Surrogate-model predictions

estimated HSE run on monoclinic HfO2 [P21/c], Ta on Hf's site next to interstitial Ni finished: binding energy (positive if they attract) (Fermi level at the conduction band's bottom) = 0.24 eV